Machine-learning estimates, not calculations

At the ML-estimated r²SCAN+rVV10 level, Pb(111) on NiSi(111) (MnP structure) (remark: this method has passed no lab check, and failed one on pairs that react) shows a work of separation of 1.5 J/m².

At the ML-estimated r²SCAN+rVV10 level, Pnma PdGe(111) on P6_3/mmc Ho(10-11) shows a work of separation of 3.6 J/m².

At the ML-estimated r²SCAN+rVV10 level, R-3m CuAlO2(01-12) on F-43m GaAs(100) shows a work of separation of 0.8 J/m².

At the ML-estimated r²SCAN+rVV10 level, P6_3/mmc Tm(10-11) on P6_3/mmc MoS2(0001) (remark: this method failed a lab check: work of separation) shows a work of separation of 2 J/m².

At the ML-estimated r²SCAN+rVV10 level, Fm-3m Rh2P(111) on P6_3/mmc Hf(0001) shows a work of separation of 4.1 J/m².

At the ML-estimated r²SCAN+rVV10 level, Fm-3m Pd(100) on Pnma SrSnO3(010) (remark: this method failed a lab check: work of separation) shows a work of separation of 1.8 J/m².

At the ML-estimated r²SCAN+rVV10 level, Pm-3m TbHg(100) on Fm-3m CoSi2(111) shows a work of separation of 3.3 J/m².

According to ML-estimated r²SCAN+rVV10, P-62m Yb3Si5(10-11) on P6_3mc CdSe(11-20) (remark: this method failed a lab check: work of separation) has a work of separation of 1.2 J/m².

According to ML-estimated r²SCAN+rVV10, C2/c Cu6Sn5(001) on Fm-3m RbF(100) (remark: this method failed a lab check: work of separation) has a work of separation of 0.4 J/m².

According to ML-estimated r²SCAN+rVV10, Cmcm VB(010) on R-3 BaSnF6(11-20) (remark: this method failed a lab check: work of separation) has a work of separation of 2 J/m².

At the ML-estimated r²SCAN+rVV10 level, Pnma SrSnO3(001) on Fm-3m Mg2Si(110) shows a work of separation of 1.9 J/m².

According to ML-estimated r²SCAN+rVV10, Cmc2_1 Ca3Ti2O7(100) on P2_1/m HfSe3(101) has a work of separation of 0.5 J/m².

At the ML-estimated r²SCAN+rVV10 level, P6222 NbSi2(0001) on Fm-3m Rb2Se(111) (remark: this method failed a lab check: work of separation) shows a work of separation of 0.5 J/m².

According to ML-estimated r²SCAN+rVV10, a Tl(0001)/TaN-terminated ε-Fe2N-type Ta2N(−12−11) stack (remark: this method has passed no lab check, and failed one on pairs that react) has a work of separation of 1.7 J/m².

According to ML-estimated r²SCAN+rVV10, P42/mnm IrO2(110) on Pmn21 Te2SO7(010) (remark: this method failed a lab check: work of separation) has a work of separation of 0.4 J/m².

At the ML-estimated r²SCAN+rVV10 level, P6/mmm TaB2(10-12) on Fm-3m NaI(100) (remark: this method failed a lab check: work of separation) shows a work of separation of 0.7 J/m².

At the ML-estimated r²SCAN+rVV10 level, Im-3m V(110) on R-3m Bi2Te3(0001) (remark: this method failed a lab check: work of separation) shows a work of separation of 2.1 J/m².

According to ML-estimated r²SCAN+rVV10, I4/mmm Sr4As2O(001) on I4/mmm K2UO4(001) has a work of separation of 0.5 J/m².

According to ML-estimated r²SCAN+rVV10, P3121 Te(10-10) on I-42d CuGaS2(110) has a work of separation of 0.2 J/m².